Machine-learning estimates, not calculations

## beta-Ga2O3 in C2/m, Ga monovacancy paired with interstitial O at nearest-neighbour distance
ML-HSE06 results
fixed-charge binding energy for v_Ga(+1) + O_i(0) → v_Ga–O_i(+1): 2.24 eV

## h-BN in P63/mmc, Ge on B's site next to interstitial Cu
ML-predicted HSE06 results
Fermi-level-dependent binding energy at the valence band's top: -1.46 eV

## bixbyite In2O3, nearest-neighbor pair of Ba replacing an In atom and As substituting for In
estimated HSE06 results
binding energy (positive if they attract) (As_In(+2) + Ba_In(0) → As_In–Ba_In(+2)): 0.86 eV

## 4H-SiC, Al occupying one Si site adjacent to a single Ca atom replacing Si
ML-estimated HSE06 results
association energy for Al_Si(-1) + Ca_Si(-2) → Al_Si–Ca_Si(-3): -0.93 eV

## zinc-blende InP in F-43m, Mn on In's site next to N on P's site
ML-predicted HSE06 results
reaction energy gain for Mn_In(+1) + N_P(0) → Mn_In–N_P(+1): 0.09 eV

## Cu2O in Pn-3m, substitutional Sc on the Cu site directly beside one P atom in place of a host Cu atom
estimated HSE06 results
binding energy of the complex formed via P_Cu(0) + Sc_Cu(+2) → P_Cu–Sc_Cu(+2): 0.51 eV

## antiferrodistortive SrTiO3, Cl_O substitution paired with substitutional selenium on the oxygen sublattice
ML-HSE06 results
binding energy associated with Cl_O(+1) + Se_O(0) → Cl_O–Se_O(+1): -0.03 eV

## β-Si3N4, N on Si's site next to interstitial O
estimated HSE06 results
binding energy (attraction positive) for N_Si(-1) + O_i(-2) → N_Si–O_i(-3): 0.25 eV

## cubic Sc2O3 in Ia-3, C at a site normally held by Sc in the first coordination shell of Ca substituting for Sc
ML-HSE06 results
binding energy (positive if they attract) (C_Sc(+1) + Ca_Sc(0) → C_Sc–Ca_Sc(+1)): 1.11 eV

## sapphire (Al2O3), Na on Al's site next to interstitial Ni
ML-estimated HSE06 results
Fermi-level-dependent binding energy at the valence band's top: 0.67 eV

## orthorhombic Si2N2O, first-neighbour pair formed by the In_Si substitutional defect and one Ge atom in place of a host Si atom
ML-HSE06 results
binding energy (positive if they attract) (Fermi level at the valence band's top): 0.08 eV

## baddeleyite (ZrO2), N on O's site next to interstitial Co
surrogate HSE06 results
binding energy of the pair in charge state 0: 0.57 eV

## zinc-blende GaP, extra, interstitial hydrogen atom beside titanium in place of one gallium atom
ML-predicted HSE06 results
binding energy of the +1 complex: 0.4 eV

## diamond cubic Si in Fd-3m, defect pair of the vanadium interstitial and a Si self-interstitial
ML-estimated hybrid DFT (HSE06) results
binding energy of the complex (Si_i[0] + vanadium_i[+1] → (Si_i-vanadium_i)[+1], energy released on pairing): 2.25 eV

## crystalline InGaZnO4, with Ga and Zn ordered in rows, Al_Zn substitutional defect and the Mg-on-Ga substitution on neighbouring sites
ML-predicted HSE06 results
binding energy with the Fermi level at the valence band's top: 0.02 eV

## A-La2O3, Mo on the La sublattice adjacent to one Fe atom in an interstitial position
estimated HSE06 results
fixed-charge binding energy for Mo_La(+1) + Fe_i(0) → Mo_La–Fe_i(+1): 0.85 eV